formula	theory	remark	density [g/cm³]
amorphous As<sub>31</sub>In<sub>6</sub>Se<sub>63</sub>	ML-r2SCAN+rVV10	a learned potential made the glass	4.58
amorphous Al<sub>0.47</sub>B<sub>0.47</sub>Ta<sub>0.06</sub>O<sub>1.56</sub>	ML-r2SCAN+rVV10	a learned potential made the glass	3.00
amorphous P<sub>21</sub>Si<sub>79</sub>	ML-r2SCAN	a learned potential made the glass	3.35
amorphous Bi<sub>11</sub>Ge<sub>17</sub>Se<sub>72</sub>	ML-r2SCAN+rVV10	a learned potential made the glass	4.62
amorphous Al77Mo23 oxynitride with 16% N	ML-r2SCAN+rVV10	a learned potential made the glass	3.95
amorphous Zr<sub>0.65</sub>Mg<sub>0.21</sub>Si<sub>0.14</sub>O<sub>1.79</sub>	ML-r2SCAN+rVV10	a learned potential made the glass	4.69
amorphous Ga<sub>0.55</sub>Ti<sub>0.45</sub>O<sub>1.725</sub>	ML-r2SCAN+rVV10	a learned potential made the glass	4.54
amorphous Zr<sub>0.57</sub>Y<sub>0.43</sub>O<sub>1.785</sub>	ML-r2SCAN+rVV10	a learned potential made the glass	5.38
amorphous Si55B17Ti16Ba12 oxynitride with 36% N	ML-r2SCAN+rVV10	a learned potential made the glass	3.17
amorphous Y<sub>0.49</sub>Nb<sub>0.34</sub>Zr<sub>0.17</sub>O<sub>1.925</sub>	ML-r2SCAN+rVV10	a learned potential made the glass	5.21
amorphous Si<sub>0.59</sub>Zr<sub>0.41</sub>O<sub>2</sub>	ML-r2SCAN+rVV10	a learned potential made the glass	3.43
amorphous Al<sub>0.62</sub>Sn<sub>0.38</sub>O<sub>1.69</sub>	ML-r2SCAN+rVV10	a learned potential made the glass	4.81